# Output of a DFT surrogate for real and hypothetical materials

We ran ML-HSE06+SOC on the interface of InAs with SiGe (Ge content 87.5%), coherently strained to (110)-oriented GaAs (remark: this method failed a lab check) and found that its valence band offset of InAs with respect to Si$_{0.125}$Ge$_{0.875}$ is -0.06 eV.

We ran ML-r²SCAN on Ba$_{2}$Pd$_{6}$InGa (space group R-3, No. 148) and found that its shear modulus G is 20.4 GPa.

When SrO (100) covered by K$_{2}$S (110), coincidence cell 2 is calculated with ML-r²SCAN+rVV10 (remark: this method failed a lab check), the work of separation per unit area is 0.36 J/m2.

When TlSn2VCl8 (space group P-1) (at 300 K) is calculated with ML-r²SCAN+U+rVV10, the lattice thermal conductivity κ$_{pure}$ of isotopically pure material is 0.55 W m⁻¹ K⁻¹.

When the RuZn$_{3}$/diamond (110) metal-semiconductor junction is calculated with ML-r²SCAN with HSE06 band edges (remark: this method failed a lab check), the n-type SBH is 4.32 eV.

We ran ML-r²SCAN on a (110) slab of Pr$_{3}$P$_{14}$ (space group P2$_{1}$/c, No. 14) and found that its surface energy is 0.58 J/m2.

When a (3-1-21) slab of La$_{6}$TeO$_{12}$ (space group R-3, No. 148) is calculated with ML-r²SCAN, the surface energy is 0.92 J/m2.

We ran ML-r²SCAN+rVV10 on Pm-3m FeCo(110) on P63/mmc ScTe(10-11) (remark: this method failed a lab check) and found that its work of separation per unit area is 2.39 J/m2.

When Cs$_{7}$ZrSb$_{12}$PS$_{26}$ (space group P-4, No. 81) is calculated with ML-r²SCAN+rVV10, the predicted energy band gap is 1.66 eV.

When BiCrHfO6 (space group P42nm) is calculated with ML-r²SCAN+U, the effective hole mass is 6.9 m_e.

When a Sn$_\text{Ge}$ center in Ge(TeO$_{3}$)$_{2}$ (space group P2$_{1}$/c, No. 14) (at the defect's most favorable μ limit) is calculated with ML-r²SCAN with HSE06 band edges (remark: further charges may be stable), the formation energy with the Fermi level at midgap is 0.20 eV.

We ran ML-r²SCANh on CuMg$_{2}$AlS$_{4}$ (space group I-42m, No. 121) and found that its formation energy per atom is -1.34 eV atom⁻¹.

We ran ML-r²SCAN on La$_{5}$Sb$_{2}$ (space group C2/c, No. 15) and found that its formation energy per atom is -0.85 eV atom⁻¹.

When Na2Y12Ti3AgSb19 (space group P-42m) is calculated with ML-r²SCAN+rVV10, the formation energy per atom is -1.00 eV atom⁻¹.

When WB on 4H-SiC(0001) is calculated with ML-r²SCAN with HSE06 band edges (remark: this method failed a lab check), the n-type SBH is 1.40 eV.

We ran ML-r²SCAN on a (100) slab of TcCo$_{2}$Ga$_{4}$ (space group P4/mmm, No. 123) and found that its surface energy is 1.62 J/m2.